Surrogate-model predictions

[ML-predicted HSE06] α-Al2O3, Ge_Al-Sn_Al complex (remark: shallow levels aren't counted): energy of the -2/-4 transition below the conduction band bottom = 0.18 eV
[ML-estimated HSE06] quartz-type GeO2, B_Ge-P_O complex (remark: shallow levels aren't counted): depth of the -1/-2 level below the CBM = 0.64 eV